Surrogate-model predictions

Task: estimate the estimated r²SCAN+rVV10 result for Pm-3m SrZrO3(110) on Cc Cu2GeS3(010).
Answer: work of separation 0.93 J/m²

Q: What does estimated r²SCAN+rVV10 give for a film of YB12(111) [Fm-3m] on Hf2Ge(112) [I4/mcm]?
A: The work of separation is 5.11 J/m².

Task: estimate the estimated r²SCAN+rVV10 result for a film of Dy(0001) [P63/mmc] on HfO2(110) [Fm-3m] (remark: this method failed a lab check: work of separation).
Answer: work of separation 2.17 J/m²

Q: What does estimated r²SCAN+rVV10 give for a film of LaZn(110) [Pm-3m] on Ca2GeO4(010) [Pnma] (remark: this method failed a lab check: work of separation)?
A: The work of separation is 1.31 J/m².

Task: estimate the estimated r²SCAN+rVV10 result for I4/m Hf5Te4(100) on Im-3m Mo(110).
Answer: work of separation 2.01 J/m²

Task: estimate the estimated r²SCAN+rVV10 result for a film of TiSe(10-10) [P63/mmc] on ZrMo2(100) [Fd-3m].
Answer: work of separation 2.64 J/m²

Task: estimate the estimated r²SCAN+rVV10 result for a film of LaSn3(100) [Pm-3m] on Yb(111) [Fm-3m].
Answer: work of separation 2.04 J/m²

Task: estimate the estimated r²SCAN+rVV10 result for a film of BaNbO3(110) [Pm-3m] on FeSe2(101) [Pnnm] (remark: this method failed a lab check: work of separation).
Answer: work of separation 1.2 J/m²

Q: What does estimated r²SCAN+rVV10 give for a film of LiF(100) [Fm-3m] on SnSb2Te4(0001) [R-3m]?
A: The work of separation is 0.2 J/m².

Q: What does estimated r²SCAN+rVV10 give for Fd-3m SrPd2(100) on P-4m2 InGaSb2(001) [zincblende (100)] (remark: this method failed a lab check: work of separation)?
A: The work of separation is 1.88 J/m².

Q: What does estimated r²SCAN+rVV10 give for Pm-3m LaSn3(100) on P4/nmm PrOCl(001) (remark: this method failed a lab check: work of separation)?
A: The work of separation is 0.41 J/m².

Q: What does estimated r²SCAN+rVV10 give for a film of Li(110) on SrF2(111) (remark: this method failed a lab check: a work of adhesion's change between two substrates)?
A: The work of separation is 0.52 J/m².

Q: What does estimated r²SCAN+rVV10 give for a film of ZrH2(112) [I4/mmm] on Zr9S2(001) [I41/amd]?
A: The work of separation is 2.75 J/m².

Task: estimate the estimated r²SCAN+rVV10 result for a film of Ni(111) on CaF2(110) (remark: this method failed a lab check: a work of adhesion's change between two substrates).
Answer: work of separation 0.59 J/m²

Q: What does estimated r²SCAN+rVV10 give for a film of Co2FeAl(100) [Fm-3m] on KDyS2(0001) [R-3m] (remark: this method failed a lab check: work of separation)?
A: The work of separation is 0.33 J/m².

Task: estimate the estimated r²SCAN+rVV10 result for a film of ZrTe(11-20) [P-6m2] on Ru(10-10) [P63/mmc].
Answer: work of separation 3.13 J/m²